Estimates, from a fitted model

# ML-estimated a-axis lattice constant [angstroms]; ML-estimated Debye θ [K]; ML-estimated bulk modulus [GPa]; ML-estimated energy of formation [eV per atom]
LaGaTeO6 [P-31c, No. 163] | 5.15, 440, 140, -2.34
CeCu2.2Si1.48Ge0.52 [I4/mmm, No. 139] | 4.20, 350, 110, -0.57
Ni0.94Co0.06S [P63mc] | 6.8, 380, 100, -0.50
ZrCuSb2 [P4/nmm, No. 129] | 4.04, 270, 90, -0.53
SbI5 [P63/mmc] | 9.1, 97, 9, -0.17
NdGaAg2 [Fm-3m, No. 225] | 6.8, 190, 76, -0.44
TlSb0.99Cr0.01Te2 [R-3m, No. 166] | 4.46, 160, 33, -0.23
Ti4.7251V0.1969Ge2.173Al0.906 [P63/mcm, No. 193] | 8.4, 460, 130, -0.62
Er4Al7Si5 [I4/mmm] | 5.25, 430, 90, -0.51
Cs2NiZnF6 [R-3m, No. 166] | 6.18, 280, 44, -2.71
Cs2AgBi0.24Sb0.76Br6 [Fm-3m, No. 225] | 11.2, 140, 23, -1.23
GaLiCl4 [P-42c, No. 112] | 6.3, 200, 13, -1.64
Pt1.76Fe0.24Al [P-62m, No. 189] | 6.6, 270, 220, -0.83
MnCr3 [Pm-3n, No. 223] | 4.88, 550, 190, 0.01
K3Mg2Cl7 [I4/mmm, No. 139] | 4.86, 290, 27, -2.28
Sr12Cu17O29 [F-43m] | 5.19, 380, 100, -1.75
NbIr0.9Rh0.1 [P4/mmm, No. 123] | 3.00, 340, 270, -0.51
CeFeSbO [P4/nmm, No. 129] | 4.06, 270, 78, -1.80
Mg2Al [I4/mcm] | 7.4, 400, 48, -0.05
Dy3NiInS7 [P63, No. 173] | 9.6, 280, 69, -1.67
SnSbSe [P4/nmm] | 4.72, 190, 36, -0.28
Sc3GaB [Pm-3m, No. 221] | 4.44, 440, 90, -0.56
Ca3CoCuO6 [R-3c, No. 167] | 9.8, 440, 130, -2.32
Ga13Ti [Fm-3c, No. 226] | 8.9, 270, 69, -0.15